Crystal & Theory & Remark & Young's modulus [GPa] \\
\hline
glassy Cu$_{0.57}$B$_{0.21}$Bi$_{0.17}$Nb$_{0.05}$ & ML-DFT (r2SCAN) & a learned potential made the glass; the modulus is about 15% above a fully relaxed glass's & 68 \\
glassy Ti$_{0.45}$W$_{0.29}$La$_{0.21}$Mg$_{0.05}$ & ML-DFT (r2SCAN) & a learned potential made the glass; the modulus is about 15% above a fully relaxed glass's & 61 \\
Zr$_{0.84}$P$_{0.16}$O$_x$ glass & ML-r2SCAN+rVV10 & a learned potential made the glass & 118 \\
amorphous Fe69Co12Si9P10 & ML-DFT (r2SCAN) & a learned potential made the glass; the modulus is about 15% above a fully relaxed glass's & 153 \\
amorphous Sn42K37In21 oxide & ML-r2SCAN+rVV10 & a learned potential made the glass & 65 \\
amorphous Al-Ta-Zr-O (cation ratio Al:Ta:Zr = 67:29:4) & ML-r2SCAN+rVV10 & a learned potential made the glass & 133 \\
glassy Ni$_{0.64}$Ca$_{0.17}$P$_{0.14}$W$_{0.05}$ & ML-DFT (r2SCAN) & a learned potential made the glass; the modulus is about 15% above a fully relaxed glass's & 87 \\
Zn$_{0.49}$Al$_{0.41}$In$_{0.1}$O$_{1.25}$ glass & ML-r2SCAN+rVV10 & a learned potential made the glass & 110 \\